Machine-learning estimates, not calculations

[estimated r2SCAN+rVV10] LaOF (101) [P4/nmm] on Al2O3 (11-23) [R-3c]: ideal work of separation (W_sep) = 1.55 J/m²
[estimated r2SCAN+rVV10] P63/mmc Os(10-10) on I4/mmm Sr2ZnN2(110) (remark: this method failed a lab check: work of separation): ideal work of separation (W_sep) = 2.14 J/m²
[estimated r2SCAN+rVV10] CoAl (110) [Pm-3m] on AlInP2 (112) [P-4m2] [zincblende (110)] (remark: this method failed a lab check: work of separation): ideal work of separation (W_sep) = 2.08 J/m²
[estimated r2SCAN+rVV10] Nb3B4 (101) [Immm] on TmAu (110) [Pm-3m]: ideal work of separation (W_sep) = 3.21 J/m²
[estimated r2SCAN+rVV10] Bi4Se3 (0001) [R-3m] on GeS (001) [Pnma] (remark: this method failed a lab check: work of separation): ideal work of separation (W_sep) = 0.29 J/m²
[estimated r2SCAN+rVV10] Ti2O (01-11) [P-3m1] on In2Ge2O7 (110) [C2/m] (remark: this method failed a lab check: work of separation): ideal work of separation (W_sep) = 3.11 J/m²
[estimated r2SCAN+rVV10] CaO2 (001) [I4/mmm] on CsF (100) [Fm-3m]: ideal work of separation (W_sep) = 0.36 J/m²
[estimated r2SCAN+rVV10] W (110) [Im-3m] on GdNbO4 (010) [C2/c] (remark: this method failed a lab check: work of separation): ideal work of separation (W_sep) = 1.6 J/m²
[estimated r2SCAN+rVV10] LaSn3 (110) [Pm-3m] on ZnSe (110) [F-43m] (remark: this method failed a lab check: work of separation): ideal work of separation (W_sep) = 0.77 J/m²
[estimated r2SCAN+rVV10] Re (10-10) [P6_3/mmc] on In (110) [I4/mmm]: ideal work of separation (W_sep) = 2.8 J/m²
[estimated r2SCAN+rVV10] HfB12 (110) [Fm-3m] on Se (10-10) [P3_121] (remark: this method failed a lab check: work of separation): ideal work of separation (W_sep) = 2.01 J/m²
[estimated r2SCAN+rVV10] Bi (0001) [R-3m] on RuB2 (100) [Pmmn]: ideal work of separation (W_sep) = 1.14 J/m²
[estimated r2SCAN+rVV10] Ti6O (0001) [P-31c] on MgMoN2 (0001) [P6_3/mmc] (remark: this method failed a lab check: work of separation): ideal work of separation (W_sep) = 2.26 J/m²
[estimated r2SCAN+rVV10] Ag (100) [Fm-3m] on YP (100) [Fm-3m]: ideal work of separation (W_sep) = 1.37 J/m²
[estimated r2SCAN+rVV10] Nb4O5 (100) [P4_2/nmc] on NbIr3 (110) [Pm-3m]: ideal work of separation (W_sep) = 4.66 J/m²
[estimated r2SCAN+rVV10] Sb (0001) [R-3m] on IrO2 (110) [P4_2/mnm]: ideal work of separation (W_sep) = 1.24 J/m²
[estimated r2SCAN+rVV10] MgAu (100) [Pm-3m] on La4O4Se3 (110) [Amm2] (remark: this method failed a lab check: work of separation): ideal work of separation (W_sep) = 1.86 J/m²
[estimated r2SCAN+rVV10] I4/mmm WSi2(101) on Fm-3m ThGe(100): ideal work of separation (W_sep) = 2.5 J/m²
[estimated r2SCAN+rVV10] Fe (110) [Im-3m] on Sn (100) [I4_1/amd]: ideal work of separation (W_sep) = 2.93 J/m²
[estimated r2SCAN+rVV10] NbIr (110) [P4/mmm] on Si (110) [Fd-3m] (remark: this method failed a lab check: work of separation): ideal work of separation (W_sep) = 4.05 J/m²
[estimated r2SCAN+rVV10] Ti5Se4 (100) [I4/m] on Mg2Sn (110) [Fm-3m] (remark: this method failed a lab check: work of separation): ideal work of separation (W_sep) = 0.63 J/m²
[estimated r2SCAN+rVV10] Im-3m Ta(100) on Fm-3m NdN(100) (remark: this method failed a lab check: work of separation): ideal work of separation (W_sep) = 2.56 J/m²
[estimated r2SCAN+rVV10] ZrW2 (111) [Fd-3m] on ZrMo2 (111) [Fd-3m]: ideal work of separation (W_sep) = 6.68 J/m²
[estimated r2SCAN+rVV10] VB (111) [Cmcm] on TiSb2 (101) [I4/mcm]: ideal work of separation (W_sep) = 2.57 J/m²
[estimated r2SCAN+rVV10] Fm-3m La(100) on P-3m1 MgCl2(0001) (remark: this method failed a lab check: work of separation): ideal work of separation (W_sep) = 0.32 J/m²
[estimated r2SCAN+rVV10] TaC (100) [Fm-3m] on NdS (100) [Fm-3m]: ideal work of separation (W_sep) = 1.3 J/m²
[estimated r2SCAN+rVV10] Ti2AlC (0001) [P6_3/mmc] on P (010) [Cmce] (remark: this method failed a lab check: work of separation): ideal work of separation (W_sep) = 3.49 J/m²
[estimated r2SCAN+rVV10] V3Sb (110) [Pm-3n] on SiO2 (01-11) [P3_221] (remark: this method failed a lab check: work of separation): ideal work of separation (W_sep) = 2.87 J/m²
[estimated r2SCAN+rVV10] ZrGe (110) [Pnma] on BaSrTi2O6 (100) [I4mm] [perovskite (110)] (remark: this method failed a lab check: work of separation): ideal work of separation (W_sep) = 1.99 J/m²
[estimated r2SCAN+rVV10] ZrB2 (0001) [P6/mmm] on SrMg (111) [Pm-3m]: ideal work of separation (W_sep) = 2.93 J/m²
[estimated r2SCAN+rVV10] NbN (100) [Fm-3m] on MoP (10-10) [P-6m2]: ideal work of separation (W_sep) = 3.17 J/m²
[estimated r2SCAN+rVV10] BaAu2P4 (001) [Fddd] on TiO2 (112) [I4_1/amd]: ideal work of separation (W_sep) = 0.48 J/m²